Estimates for ideal, clean interfaces

## calcium titanate (010)/AlGa3N4(010) [wurtzite (11-20)]
ML-predicted r2SCAN+rVV10 results
work of separation: 2.57 J/m²

## titanium hydride (112)/magnesium scandium sulfide (110)
ML-predicted r2SCAN+rVV10 results
remark: this method failed a lab check: work of separation
work of separation: 1.12 J/m²

## C2/m Pt3Si(11-1) on Pm-3m TmIn3(100)
ML-predicted r2SCAN+rVV10 results
work of separation: 3.12 J/m²

## Zr3GeO8(001)/cesium lead chloride (100)
ML-predicted r2SCAN+rVV10 results
work of separation: 0.37 J/m²

## P-3m1 Ni2In3(0001) on P63/mmc Ti(10-10)
ML-predicted r2SCAN+rVV10 results
work of separation: 3.34 J/m²

## palladium(100)/La10Si8O3(10-10)
ML-predicted r2SCAN+rVV10 results
work of separation: 3.85 J/m²

## Pm-3m MgAu(110) on P63/mmc Re(10-10)
ML-predicted r2SCAN+rVV10 results
work of separation: 3.03 J/m²

## Pt3Sn(111) in contact with dimolybdenum nitride (101) (anti-anatase structure)
ML-predicted r2SCAN+rVV10 results
remark: this method has passed no lab check, and failed one on pairs that react
work of separation: 3.12 J/m²

## NbAu2(10-10)/zinc metavanadate (201)
ML-predicted r2SCAN+rVV10 results
remark: this method failed a lab check: work of separation
work of separation: 3.03 J/m²

## titanium aluminide (001)/LaCuO3(01-12)
ML-predicted r2SCAN+rVV10 results
work of separation: 9.42 J/m²

## tantalum hemicarbide (01-11)/tin(101)
ML-predicted r2SCAN+rVV10 results
work of separation: 2.36 J/m²

## Fm-3m TbTe(100) on Pm-3m TmAu(100)
ML-predicted r2SCAN+rVV10 results
work of separation: 1.53 J/m²

## V3Sn(111)/AuSn(0001)
ML-predicted r2SCAN+rVV10 results
work of separation: 3.09 J/m²

## osmium monosilicide (100)/barium trisulfide (001)
ML-predicted r2SCAN+rVV10 results
work of separation: 1.99 J/m²

## hexagonal molybdenum ditelluride (0001)/lead metaantimonate (11-20)
ML-predicted r2SCAN+rVV10 results
work of separation: 0.32 J/m²

## TbZn(100)/zinc metavanadate (001)
ML-predicted r2SCAN+rVV10 results
remark: this method failed a lab check: work of separation
work of separation: 3.36 J/m²

## Zr3Te(100)/yttrium phosphide (100)
ML-predicted r2SCAN+rVV10 results
work of separation: 1.71 J/m²

## body-centered cubic tungsten(110)/LaRh(111)
ML-predicted r2SCAN+rVV10 results
work of separation: 3.43 J/m²

## Zr3AlN(001)/lithium peroxide (10-12)
ML-predicted r2SCAN+rVV10 results
remark: this method failed a lab check: work of separation
work of separation: 6.86 J/m²

## C2/c CaAl4O7(100) on R-3m B6O(10-11)
ML-predicted r2SCAN+rVV10 results
work of separation: 2.01 J/m²

## palladium ditelluride (0001)/niobium triselenide (001)
ML-predicted r2SCAN+rVV10 results
work of separation: 0.39 J/m²

## titanium(0001)/titanium nickel tin (110)
ML-predicted r2SCAN+rVV10 results
remark: this method failed a lab check: work of separation
work of separation: 3.92 J/m²

## tantalum diboride (10-12)/dicobalt silicide (100)
ML-predicted r2SCAN+rVV10 results
work of separation: 5.26 J/m²

## Ir3Ge7(110)/niobium diboride (10-11)
ML-predicted r2SCAN+rVV10 results
work of separation: 2.37 J/m²